- melt-quenched amorphous Si-Al-Mg-O (cation ratio Si:Al:Mg = 49:28:23): ML-r²SCAN with HSE06's shift (remark: a learned potential made the glass; this method failed a lab check) estimated Tauc gap 6.11 eV
- melt-quenched amorphous Zr₁₈.₉Al₁₁.₉Hf₃.₃Y₃O₅₅.₄N₇.₆: ML-r²SCAN with HSE06's shift (remark: a learned potential made the glass; this method failed a lab check) estimated Tauc gap 4.18 eV
- melt-quenched amorphous La₂₅.₈Si₇.₄B₅.₉O₅₇.₈N₃: ML-r²SCAN with HSE06's shift (remark: a learned potential made the glass; this method failed a lab check) estimated Tauc gap 4.91 eV
- melt-quenched amorphous Sr₃₃.₉Mg₁₈.₃O₃₉.₂N₈.₆: ML-r²SCAN with HSE06's shift (remark: a learned potential made the glass; this method failed a lab check) estimated Tauc gap 2.73 eV
- melt-quenched amorphous Ta-Ge-Nb-La-O (cation ratio Ta:Ge:Nb:La = 37:36:21:6): ML-r²SCAN with HSE06's shift (remark: a learned potential made the glass; this method failed a lab check) estimated Tauc gap 4.65 eV
- melt-quenched amorphous Ti-Ba-O (cation ratio Ti:Ba = 73:27): ML-r²SCAN with HSE06's shift (remark: a learned potential made the glass; this method failed a lab check) estimated Tauc gap 4.32 eV
- melt-quenched amorphous Al-Ba-B-O (cation ratio Al:Ba:B = 54:37:9): ML-r²SCAN with HSE06's shift (remark: a learned potential made the glass; this method failed a lab check) estimated Tauc gap 5.25 eV
- melt-quenched amorphous Te-La-O (cation ratio Te:La = 59:41): ML-r²SCAN with HSE06's shift (remark: a learned potential made the glass; this method failed a lab check) estimated Tauc gap 3.79 eV